# Estimates from a network trained on simulations for possibly hypothetical materials (not first-principles results)

[ML-r2SCAN+rVV10 with HSE06 band edges] tin diselenide (space group #43), In at the Sn position (remark: further charges may be stable): (0/−1) charge transition level above the VBM = 0.66 eV
[ML-hybrid DFT (HSE06)] magnesium indium sulfide (Mg3In2S6) (space group #156), Cu at the Mg position (remark: further charges may be stable): (0/−1) charge transition level above the VBM = 0.79 eV
[ML-r2SCAN+rVV10 with HSE06 band edges] BaCa2As2 (space group P-3m1), interstitial As (remark: further charges may be stable): (0/−1) charge transition level above the VBM = 1.20 eV
[ML-r2SCAN+rVV10 with HSE06 band edges] Sn2(SO4)3 (space group #2), N at the O position (remark: further charges may be stable): (0/−1) charge transition level above the VBM = 1.31 eV
[ML-DD-RSH-CAM] CaZn3S4 (space group Cmc21), Zn on S's site (remark: further charges may be stable): (0/−1) charge transition level above the VBM = 3.58 eV
[ML-hybrid DFT (HSE06)] sodium lanthanum silver oxide (NaLa2AgO4) (space group #166), interstitial O (remark: further charges may be stable): (0/−1) charge transition level above the VBM = 1.75 eV
[ML-hybrid DFT (HSE06)] barium trisulfide (space group #113), Sb at the S position (remark: further charges may be stable): (0/−1) charge transition level above the VBM = 1.26 eV
[ML-r2SCAN+rVV10 with HSE06 band edges] YZnP2WO8 (space group P21/c), Cl on O's site (remark: further charges may be stable): (0/−1) charge transition level above the VBM = 1.91 eV
[ML-r2SCAN with HSE06 band edges] strontium scandium phosphide (Sr3Sc2P4) (space group #15), Si at the P position (remark: further charges may be stable): (0/−1) charge transition level above the VBM = 0.83 eV
[ML-r2SCAN with HSE06 band edges] Ag2Al2Se3S (space group #5), vanadium at the Al position (remark: further charges may be stable): (0/−1) charge transition level above the VBM = 2.23 eV
[ML-hybrid DFT (HSE06)] Ba2GeTe2Se2 (space group #11), N at the Se position (remark: further charges may be stable): (0/−1) charge transition level above the VBM = 0.43 eV
[ML-DD-RSH-CAM] CaTl(BO3)F2 (space group #176), Sn at the Tl position (remark: further charges may be stable): (0/−1) charge transition level above the VBM = 5.29 eV
[ML-hybrid DFT (HSE06)] lanthanum oxide (space group #164), Co at the La position (remark: further charges may be stable): (0/−1) charge transition level above the VBM = 2.06 eV
[ML-DD-RSH-CAM] vanadium oxide (V7O13) (space group #1), Mg at the O position (remark: further charges may be stable): (0/−1) charge transition level above the VBM = 1.54 eV
[ML-r2SCAN with HSE06 band edges] Ca2SiS4 (space group P21/c), interstitial S (remark: further charges may be stable): (0/−1) charge transition level above the VBM = 2.40 eV
[ML-hybrid DFT (HSE06)] ordered Ga0.5Al0.5N (space group #156), N monovacancy (remark: further charges may be stable): (0/−1) charge transition level above the VBM = 3.90 eV